According to ML-r²SCAN+U+rVV10, Cl<sub>6</sub>CrK<sub>2</sub>Li (No. 225) has a CB1–CB2 separation within the CBM spin channel of 0.26 eV.